Rough figures, taken from calculations and perturbed at random

| compound | system | functional | remark | transition level above valence band (+1/0) [eV] |
|---|---|---|---|---|
| β-Ga2O3 | Be-on-Ga substitution with the Ca_Ga substitutional defect as its nearest neighbour | approximate HSE06 | the host may rearrange around Be_Ga–Ca_Ga(+1) | -0.11 |